HfNb3Cr8 in Cm; ML-DFT (r2SCAN); elastic modulus c66 73.6 GPa
InGa3P4 in I-42m; ML-DFT (r2SCAN); elastic modulus c66 63.5 GPa
V2Rb5S4Cl9 in Immm; ML-r²SCAN+rVV10; elastic modulus c66 7.9 GPa
ScBi3O in P4/nmm; ML-DFT (r2SCAN); elastic modulus c66 45.7 GPa
Rh2HoAl in P4/mmm; ML-DFT (r2SCAN); elastic modulus c66 76.8 GPa
TiZr2Ge6 in C222; ML-DFT (r2SCAN); elastic modulus c66 92.4 GPa
Ti3HfLu4O14 in Cm; ML-r²SCAN+U; elastic modulus c66 85.8 GPa
Pd4LaCa3 in P4/mmm; ML-DFT (r2SCAN); elastic modulus c66 24.9 GPa
Ce2Ag2CuAu2Zn in P-4m2; ML-DFT (r2SCAN); elastic modulus c66 12.3 GPa
ZnFe2PdSr in Imm2; ML-DFT (r2SCAN); elastic modulus c66 28.2 GPa
BaWHf2 in P4/mmm; ML-DFT (r2SCAN); elastic modulus c66 36.9 GPa
VN2F4 in P2/m; ML-r²SCAN+U+rVV10; elastic modulus c66 13.6 GPa
Ga2TaBaSi in Imm2; ML-DFT (r2SCAN); elastic modulus c66 54.3 GPa
Al2Co3Ge in Cmmm; ML-DFT (r2SCAN); elastic modulus c66 85.9 GPa
CoNiTi6 in I4/mmm; ML-DFT (r2SCAN); elastic modulus c66 68.6 GPa
Rh4NiSr2As3 in P-4m2; ML-DFT (r2SCAN); elastic modulus c66 46.9 GPa